Machine-learning estimates, not calculations

Formula, Space group, System, Method, Result
4H-SiC, -, Mo interstitial in charge state +4, surrogate r2SCAN, diffusion barrier 2.6 eV
zinc-blende ZnSe, -, "Zr on the Zn site paired with a Zn vacancy, q = 0", ML-HSE06, diffusion barrier 1.63 eV
ZrO2, P42/nmc, "interstitial W diffusion, tetragonal, charge +3", surrogate r2SCAN, energy barrier for diffusion (excluding formation) 2.02 eV
GaP, F-43m, "W on Ga moving with a neighbouring V_Ga carrying total charge 0, zinc-blende", ML-r2SCAN, migration enthalpy 2.42 eV
θ-Al2O3, -, Ta in interstitial configuration with charge +3, ML-r2SCAN, long-range migration barrier 1.7 eV